Estimates, from a fitted model

# ML-estimated total thermal conductivity [W/(m K)]; ML-estimated bulk modulus [GPa]; ML-estimated mean atomic volume [Å^3]; ML-estimated shear modulus [GPa]
Zn0.91Mg0.09Se | 5.6, 63, 23, 26.8
CsRuBr4 | 0.73, 11.0, 34, 5.2
YbSiAsO6 | 5.8, 143, 11.3, 74
CeIn4P12 | 2.64, 65, 21, 34.6
CrFeSe4 | 2.78, 58, 19.5, 35.9
Ag3NbS3.7Te0.3 | 0.69, 26.0, 25, 11.9
PbH2Si2O6 | 1.80, 51, 12.0, 30.3
Hg0.85Pb0.15O [Pnma] | 1.17, 47.6, 16.9, 15.7
Cr3ZnSiP5 | 4.64, 102, 15.9, 61
Nd2SnRu2O9 | 2.60, 169, 12.6, 72
Ag0.06Te0.94 | 1.27, 26.8, 33, 13.1
Zr0.96Hf0.04CoSb | 15.5, 135, 18.6, 82
FeCS3 | 3.91, 40.4, 17.6, 21.4
Ba5Sb2I2O9 | 1.60, 56, 21, 24.8
Rb2MgGeCl2O9 | 1.14, 34.7, 15.6, 19.0
CS6O13 | 1.99, 11.3, 15.6, 6.7